# Values estimated by a neural network for real and hypothetical materials (not calculations)

Calculations on Si–H glass (76 at.% Si and 24 at.% H, mass density 1.919 g cm⁻³) with ML-r2SCAN+rVV10 (remark: a learned potential made the glass) yield an E of 70 GPa.
Calculations on Te$_{0.7}$Hf$_{0.3}$O$_{2}$ glass with ML-r2SCAN+rVV10 (remark: a learned potential made the glass) yield an E of 58 GPa.
With ML-r2SCAN+rVV10, we obtain for amorphous Hf40Co31Al29 oxide (remark: a learned potential made the glass) an E of 139 GPa.
With ML-r2SCAN+rVV10, we obtain for Ga$_{10}$Nb$_{21}$S$_{43}$Se$_{26}$ glass (remark: a learned potential made the glass) an E of 33.8 GPa.